At the ML-DFT-r2SCAN level, ordered RuSe1.5S0.5 (Pm) shows an effective d_33 along the optimum direction of 1.2 pC/N. According to ML-DFT-r2SCAN, Ra2Pb2YCu3Se8 (P2221) has a c-axis electron effective mass of 0.71 m_e. According to ML-DFT-r2SCAN, Al21Ge2Ir3Ru6 (Pmc21) has a transverse elastic wave velocity v_t of 3.71 km s⁻¹. According to ML-DFT-PBEsol, C3 Hf2 Mo2 (Cc) has a modulus of elasticity of 345 GPa. According to ML-DFT-HSE06, La5 Li2 O8 Se12 Si5 Tl3 (P1) has a refractive index (RI) of 2.26. At the ML-r2SCAN+rVV10 level, FrCdCl3 (P32) shows an effective mass of electrons in the (001) plane of 0.39 m_e. According to ML-r2SCAN+U, RaLa2Fe2O7 (I4/mmm) has a spacing between the uppermost valence band and the next one of like spin of 0.000 eV. According to ML-r2SCAN+rVV10, As3 C2 Ca7 (Cmmm) has a cohesive energy (E_coh) of 4.13 eV/atom. According to ML-DFT-r2SCAN, Ba4 C26 F6 Sr1 Te1 (P4/nmm) has a crystallographic density D_x of 3.89 g/cm^3. According to ML-r2SCAN+U shifted to the HSE06 gap, Ag1 Cl15 In2 K3 Mn2 Pa1 (P1) has a Δn (long-wavelength limit) of 0.028. According to ML-r2SCAN+rVV10, Ba1 Li2 S1 Si1 Te3 (P4/mmm) has an incompressibility K of 30 GPa. At the ML-r2SCAN+rVV10 level, Al2 Mg1 Se4 (I-42m) shows a single-crystal elastic constant C12 of 39 GPa. According to ML-r2SCAN with HSE06's shift, amorphous Si12.8La10.5Al8.9Sr6.6O61.2 (remark: a learned potential made the glass; this method failed a lab check) has a refractive index at a wavelength of 633 nm of 1.741. At the ML-r2SCAN+U shifted to the HSE06 gap level, K3Ni2F7 (I4/mmm) shows a static index of refraction (electronic only) of 1.473. According to ML-r2SCAN shifted to the HSE06 gap, LiLaO2 (P21/c) has a Δn (long-wavelength limit) of 0.028. According to ML-DFT-r2SCAN, Au2 Mo3 N2 (P-3m1) has a largest spin magnetic moment in an atom-centered sphere of 0.28 μB.